If I recall correctly, KSbO2 has an ML-estimated fundamental band gap of 3.74 electron-volts.